Estimated by a model fitted to DFT

Compound; Symmetry; Case; Method; Remark; Result
monoclinic ZrO2; P21/c; nearest-neighbor pair of a Na_i interstitial and substitutional F on the O sublattice; estimated HSE06; shallow levels aren't counted; ε(+2/0) measured down from the conduction band edge 0.4 eV
wurtzite GaN; P63mc; extra, interstitial Li atom beside a F interstitial; ML-HSE06; shallow levels aren't counted; distance of the +2/0 level below the conduction band 2.92 eV
α-Al2O3; -; Ca_Al-Re_Al complex; ML-predicted HSE06; shallow levels aren't counted; E_C − ε(+3/+2) 7.21 eV
β-Si3N4; -; first-neighbour pair formed by a vacancy left by a missing Si atom and a single Na atom replacing Si; ML-HSE06; shallow levels aren't counted; 0/-1 thermodynamic level below the CBM 4.53 eV